None of the values below was calculated or measured; each is a machine-learned estimate of what the named method would yield. Some random noise has been added.

For the O_Se substitutional defect next to one C atom in place of a host Se atom in bulk 2H-WSe2, the neutral-pair binding energy (positive when the pair is more stable than its separate neutral parts) expected from estimated HSE06 is about 0.3 eV.
For reference, the estimated HSE06 neutral complex binding energy for Nb substituting for Mo next to one Si atom in place of a host Se atom in monolayer MoSe2 is 0.4 eV.
The binding energy obtained with estimated HSE06 for Sr on the Zr sublattice and the V_Zr defect side by side in Hf0.5Zr0.5O2 in hafnia's polar orthorhombic form, with Hf and Zr in alternate (001) planes (remark: all defects neutral) is -0.4 eV.
In estimated HSE06, the pair dissociation energy (energy needed to split the neutral pair into isolated neutral defects) associated with Ga at a site normally held by Ge paired with interstitial B at nearest-neighbour distance in rutile GeO2 is 4.0 eV.
At the estimated HSE06 level, the defect-pair binding energy (all species neutral, positive for attraction) for one Sr atom in place of a host Zn atom with the Br_S substitutional defect as its nearest neighbour in ZnS (F-43m) is about 1.1 eV.
The table lists the estimated HSE06 pair binding strength (energy by which the neutral pair lies below its separate neutral constituents) for the Cl_i defect with the Ru_i defect as its nearest neighbour in cuprite Cu2O as 2.6 eV.
The estimated HSE06 data give the pair dissociation energy (energy needed to split the neutral pair into isolated neutral defects) for the nearest-neighbour configuration of one La atom in place of a host Be atom and an extra Na atom between lattice sites in BeO as 0.8 eV.
Based on estimated HSE06, the neutral complex binding energy for the S-on-O substitution in the first coordination shell of an interstitial N atom in In2O3 is estimated at about 0.4 eV.
The estimated HSE06 prediction for the neutral complex binding energy of the first-neighbour pair formed by an adsorbed vanadium atom and C substituting for Mo in monolayer MoS2 is 5.30 eV.
Within the estimated HSE06 approximation, the neutral-state binding energy for InGaAs2 (P-4m2) with Cr at a site normally held by Ga sitting right next to the Nb_In substitutional defect takes the value 0.51 eV.
The predicted binding energy (energy released when two neutral defects form a neutral pair) for Ba occupying one Ga site paired with Ni at a site normally held by Ga at nearest-neighbour distance in zinc-blende GaAs, using estimated HSE06, is 1.0 eV.
In the estimated HSE06 description of α-Al2O3 with Y occupying one Al site sitting right next to Pd at an interstitial site, the association energy (energy released on pairing, with all species neutral) is 0.9 eV.
Density functional theory with estimated HSE06 puts the binding energy (neutral pair relative to its separate neutral parts, positive if bound) for an extra Ta atom on the monolayer directly beside an adsorbed Ta atom in monolayer WSe2 at 1.38 eV.
Within estimated HSE06, the defect-pair binding energy (all species neutral, positive for attraction) for an interstitial Ni atom with one S atom in an interstitial position as its nearest neighbour in bixbyite Sc2O3 comes to 4.3 eV.
With estimated HSE06, the neutral binding energy (referenced to the two isolated neutral defects, positive if pairing is favoured) for SiO2 (P3221) containing As substituting for Si and Fe at an interstitial site as nearest neighbours is about 2.51 eV.
At the estimated HSE06 level, the neutral complex binding energy for Sc at an interstitial site in the first coordination shell of interstitial Hf in Cu2O is 1.87 eV.
Note that the estimated HSE06 pair dissociation energy (energy needed to split the neutral pair into isolated neutral defects) for a single Co atom replacing Sc directly beside a single Ge atom replacing Sc in Sc2O3 is 0.78 eV.
